Surrogate-model predictions

m-HfO2, C_Hf–Se_O complex / ML-predicted HSE06 / binding energy of the complex (> 0 is attractive) for C_Hf× + Se_O•••• -> (C_Hf–Se_O)•••• 3.97 eV